Properties predicted by machine learning (not first-principles results).

[ML-r²SCAN+rVV10] amorphous Se-Si-As (17 at.% Si and 16 at.% As, balance Se) (remark: a learned potential made the glass): E_form = -0.21 eV per atom
[ML-r²SCAN+rVV10] GeSeO (space group #14): electron effective mass m* = 0.46 m0